Surrogate-model predictions

Formula; Theory; Remark; Interfacial work of separation [J m-2]
I4/mmm NbPd3(001) on R-3 CaSnO3(10-14); ML-estimated r2SCAN+rVV10; this method failed a lab check: work of separation; 2.7
Te(10-10) on a MgTe2O5(110) substrate; ML-estimated r2SCAN+rVV10; -; 0.3
Ni3S2(10-11) on a NbRh3(110) substrate; ML-estimated r2SCAN+rVV10; -; 2.8
Li2Se(110) on a LaScO3(100) substrate; ML-estimated r2SCAN+rVV10; -; 1.3
TmAu(111) on a TiSe2(0001) substrate; ML-estimated r2SCAN+rVV10; -; 1.9
TbAs(100) on a Nb(100) substrate; ML-estimated r2SCAN+rVV10; -; 2.5
RuO2(110) on a TiRe(111) substrate; ML-estimated r2SCAN+rVV10; -; 4.8
anti-CdI2-structured Nb2C(0001)/Tl(0001) interface; ML-estimated r2SCAN+rVV10; this method has passed no lab check, and failed one on pairs that react; 2.3
C40-structured TaSi2(11−21)/Co(0001) interface; ML-estimated r2SCAN+rVV10; this method has passed no lab check, and failed one on pairs that react; 4.2
Hf3Te2(001) on a TaON(100) substrate; ML-estimated r2SCAN+rVV10; this method failed a lab check: work of separation; 0.5
C2/m Pt3Si(110) on P4/nmm PrOCl(001); ML-estimated r2SCAN+rVV10; this method failed a lab check: work of separation; 0.6
C2/m Ni3Sn4(001) on Pm-3m YbIn(100); ML-estimated r2SCAN+rVV10; -; 2.2